| Crystal | Symmetry | Method | Formation energy [eV per atom] |
|---|---|---|---|
| cubic Sr2NpVFeO7 | Fm-3m | ML-r²SCAN+U | -2.92 |
| monoclinic Nb11Cr5 | Pm | ML-DFT (r2SCAN) | 0.11 |